Estimated by a model fitted to DFT

ML-r²SCAN+rVV10 predicts that hexagonal Ti₂AlC(0001) on trigonal Sb₂Te(0001) has a work of separation of 2.34 J/m².
ML-r²SCAN+rVV10 gives Pm-3m LaMg(110) on Fd-3m Si(111) (remark: this method failed a lab check: work of separation) a work of separation of 2.86 J/m².
ML-r²SCAN+rVV10 predicts that a CuAu(101) coating on YF₃(001) (remark: this method failed a lab check: a work of adhesion's change between two substrates) has a work of separation of 0.57 J/m².
ML-r²SCAN+rVV10 predicts that hexagonal LiPd(10-11) on perovskite YScO₃(110) (remark: this method failed a lab check: work of separation) has a work of separation of 1.76 J/m².
ML-r²SCAN+rVV10 predicts that orthorhombic Y₃Ge₄(001) on C49 ZrSi₂(001) has a work of separation of 1.8 J/m².
ML-r²SCAN+rVV10 gives Pnma YCuS2(100) on Pmn21 Cu3AsS4(110) a work of separation of 0.37 J/m².
ML-r²SCAN+rVV10 gives monoclinic Pt₆Si₅(001) on hcp Lu(10-11) a work of separation of 4.51 J/m².
ML-r²SCAN+rVV10 gives Fm-3m Na2Se(111) on Fm-3m Rb2S(111) a work of separation of 0.28 J/m².
ML-r²SCAN+rVV10 predicts that Cmcm HfGe2(010) on I-4 Cu2ZnSnS4(100) (remark: this method failed a lab check: work of separation) has a work of separation of 1.89 J/m².
ML-r²SCAN+rVV10 predicts that orthorhombic Hf₃AlN(010) on orthorhombic Rb₂P₃(001) (remark: this method failed a lab check: work of separation) has a work of separation of 0.62 J/m².
ML-r²SCAN+rVV10 gives P63/mmc BaAgP(10-10) on C2/c CaGa4O7(100) a work of separation of 0.96 J/m².
ML-r²SCAN+rVV10 gives hexagonal Nb₃Te₄(10-10) on CsCl-type TmTl(110) a work of separation of 1.65 J/m².
ML-r²SCAN+rVV10 predicts that CrB-type NiB(110) on L12 Ni₃Si(110) has a work of separation of 5 J/m².
ML-r²SCAN+rVV10 gives hexagonal VB₂(10-12) on MoSi2-type TaNi₂(110) a work of separation of 4.37 J/m².
ML-r²SCAN+rVV10 gives cubic Mo₃Ge(111) on AlB2-type YbSi₂(11-20) a work of separation of 3.56 J/m².
ML-r²SCAN+rVV10 gives orthorhombic Rb₂ZnCl₄(011) on hexagonal MgTe(10-10) a work of separation of 0.35 J/m².
ML-r²SCAN+rVV10 predicts that tetragonal Zr₃Te(110) on hcp Os(10-11) has a work of separation of 5.44 J/m².
ML-r²SCAN+rVV10 gives a Ni(111) coating on CaMoO₄(112) (remark: this method failed a lab check: a work of adhesion's change between two substrates) a work of separation of 0.99 J/m².
ML-r²SCAN+rVV10 predicts that CuPd(110) on TiAl-ended Ti3AlN(001) (antiperovskite structure) (remark: this method has passed no lab check, and failed one on pairs that react) has a work of separation of 3.81 J/m².
ML-r²SCAN+rVV10 predicts that a Zr(0001) coating on ScPO₄(100) (remark: this method failed a lab check: a work of adhesion's change between two substrates) has a work of separation of 1.38 J/m².
ML-r²SCAN+rVV10 predicts that a Zn(0001) coating on ZnTiO₃(0001) (remark: this method failed a lab check: a work of adhesion's change between two substrates) has a work of separation of 0.97 J/m².
ML-r²SCAN+rVV10 gives orthorhombic Pt₂Ge₃(001) on trigonal Ni₂In₃(10-10) a work of separation of 2.23 J/m².
ML-r²SCAN+rVV10 predicts that P63/mmc C(0001) on Pm-3m LaCd(100) has a work of separation of 1.14 J/m².
ML-r²SCAN+rVV10 gives a K(110) coating on Sn-terminated SrSnO₃(010) (remark: this method failed a lab check: a work of adhesion's change between two substrates) a work of separation of 1.56 J/m².